Estimates for ideal, clean interfaces

film of NiSi2(110) (Fm-3m) on Fe2O3(01-12) (R-3c)
functional: surrogate r2SCAN+rVV10
remark: this method failed a lab check: work of separation
work of separation: 1.3 J/m²

P-62m Yb3Si5(10-11) on P63/mmc Nb2GaC(0001)
functional: surrogate r2SCAN+rVV10
work of separation: 3.4 J/m²

film of LaRh2(111) (Fd-3m) on TmIn3(111) (Pm-3m)
functional: surrogate r2SCAN+rVV10
work of separation: 2.5 J/m²

P63/mmc Ru(10-11) on Fm-3m BaO(100)
functional: surrogate r2SCAN+rVV10
remark: this method failed a lab check: work of separation
work of separation: 1.1 J/m²

film of Cu3Ge(100) (Pmmn) on KCuO2(010) (Cmcm)
functional: surrogate r2SCAN+rVV10
remark: this method failed a lab check: work of separation
work of separation: 0.3 J/m²

film of Ir(100) (Fm-3m) on InPO4(001) (Cmcm)
functional: surrogate r2SCAN+rVV10
remark: this method failed a lab check: work of separation
work of separation: 1.6 J/m²

Ce(001) bonded to ReB2(10−10)
functional: surrogate r2SCAN+rVV10
remark: this method has passed no lab check, and failed one on pairs that react
work of separation: 4.1 J/m²

R-3m NaInSe2(01-12) on Fd-3m Mg2GeO4(110)
functional: surrogate r2SCAN+rVV10
work of separation: 0.8 J/m²

film of BaTe3(001) (P-421m) on AlAs(100) (F-43m)
functional: surrogate r2SCAN+rVV10
work of separation: 1.8 J/m²

film of Ti(10-11) (P63/mmc) on ThSe(100) (Fm-3m)
functional: surrogate r2SCAN+rVV10
work of separation: 2.2 J/m²

film of Ni3Sn4(100) (C2/m) on Pd7Se4(110) (P21212)
functional: surrogate r2SCAN+rVV10
work of separation: 2.9 J/m²

film of V2B3(010) (Cmcm) on ScNiSb(110) (F-43m)
functional: surrogate r2SCAN+rVV10
remark: this method failed a lab check: work of separation
work of separation: 3.1 J/m²

Ti(0001) bonded to Sc-ended ScB2(11−21)
functional: surrogate r2SCAN+rVV10
remark: this method has passed no lab check, and failed one on pairs that react
work of separation: 2.9 J/m²

film of Sc2S3(001) (Fddd) on La2Hf2O7(110) (Fd-3m)
functional: surrogate r2SCAN+rVV10
work of separation: 0.9 J/m²

film of Ni3Sn4(20-1) (C2/m) on Nb3Se4(10-10) (P63/m)
functional: surrogate r2SCAN+rVV10
work of separation: 1.4 J/m²

film of CrCl3(0001) (R-3) on 6H SiC(0001)B
functional: surrogate r2SCAN+rVV10
work of separation: 0.5 J/m²

film of ErMg(110) (Pm-3m) on TiTe2(0001) (P-3m1)
functional: surrogate r2SCAN+rVV10
work of separation: 1.7 J/m²

film of CrO2(100) (P42/mnm) on ZrIr3(111) (Pm-3m)
functional: surrogate r2SCAN+rVV10
work of separation: 2.2 J/m²

film of TbHg(111) (Pm-3m) on Ti2GaC(0001) (P63/mmc)
functional: surrogate r2SCAN+rVV10
work of separation: 3.1 J/m²

film of IrO2(100) (P42/mnm) on Hf(0001) (P63/mmc)
functional: surrogate r2SCAN+rVV10
work of separation: 6.5 J/m²

film of CoSn2(100) (I4/mcm) on RbBr(110) (Fm-3m)
functional: surrogate r2SCAN+rVV10
remark: this method failed a lab check: work of separation
work of separation: 0.3 J/m²

film of Ti5Se4(110) (I4/m) on SrAl4O7(100) (C2/c)
functional: surrogate r2SCAN+rVV10
remark: this method failed a lab check: work of separation
work of separation: 0.6 J/m²

film of YAg(110) (Pm-3m) on Mo3Te4(01-12) (R-3)
functional: surrogate r2SCAN+rVV10
work of separation: 1.6 J/m²

film of Pa(101) (I4/mmm) on Ba2Nb5O9(001) (P4/mmm)
functional: surrogate r2SCAN+rVV10
work of separation: 2.7 J/m²